Machine-learning estimates, not calculations

When vacancy-mediated C diffusion in ZnSe (space group F-43m) (zinc-blende, on Se's site, paired with a vacancy of Se, charge +2) is calculated with ML-r2SCAN, the migration barrier is 1.73 eV.
When a complex of the Cr_i defect and Li substituting for Al at nearest-neighbour separation in α-Al2O3 is calculated with surrogate HSE06, the pair binding energy at total charge -1 is 1.47 eV.